Estimated by a model fitted to DFT

alpha-GaN, (I(N) + Ga(i)) complex
functional: surrogate DFT-HSE06
binding energy (positive if they attract) (between neutral defects): 0.52 eV

theta-Al2O3, (F(i) + Mn(i)) complex
functional: ML-predicted DFT-HSE06
binding energy (positive if they attract) (Fermi level at the valence band's top): -0.09 eV

beta-Si3N4 (space group P63/m), As on Si's site next to O on N's site
functional: ML-estimated DFT-HSE06
binding energy (positive if they attract) (As_Si(+1) + O_N(+1) → As_Si–O_N(+2)): -1.1 eV

bixbyite In2O3 (space group Ia-3), Re on In's site next to S on O's site
functional: surrogate DFT-HSE06
binding energy (positive if they attract) (Fermi level at mid-gap): -0.47 eV

2H-AlN, (Mg(Al) + Sc(Al)) complex
functional: ML-predicted DFT-HSE06
binding energy (positive if they attract) (between neutral defects): 0.04 eV

HfSiO4 (space group #141), (La(Hf) + N(O)) complex
functional: ML-predicted DFT-HSE06
binding energy (positive if they attract) (between neutral defects): 1.66 eV

monoclinic ZrO2 (space group P21/c), Te on O's site next to interstitial H
functional: ML-estimated DFT-HSE06
binding energy (positive if they attract) (Te_O(0) + H_i(+1) → Te_O–H_i(+1)): 0.43 eV

β-SiC, (Ga(Si) + O(C)) complex
functional: surrogate DFT-HSE06
binding energy (positive if they attract) (Ga_Si(-1) + O_C(+2) → Ga_Si–O_C(+1)): 1.81 eV

ZnTe (space group #216), (In(Zn) + Te(i)) complex
functional: ML-predicted DFT-HSE06
binding energy (positive if they attract) (Fermi level at the conduction band's bottom): 0.18 eV

sinoite (Si2N2O), (Ca(Si) + Cd(Si)) complex
functional: ML-DFT-HSE06
binding energy (positive if they attract) (Ca_Si(-1) + Cd_Si(-2) → Ca_Si–Cd_Si(-3)): -0.67 eV

2H-MoS2 (space group P63/mmc), Ga on Mo's site next to Lu on Mo's site
functional: ML-DFT-HSE06
binding energy (positive if they attract) (Ga_Mo(0) + Lu_Mo(-1) → Ga_Mo–Lu_Mo(-1)): 0.39 eV

InGaZnO4 (space group #10), (Na(Ga) + Ti(In)) complex, an ordered alloy
functional: ML-DFT-HSE06
binding energy (positive if they attract) (Na_Ga(-1) + Ti_In(+1) → Na_Ga–Ti_In(0)): 0.62 eV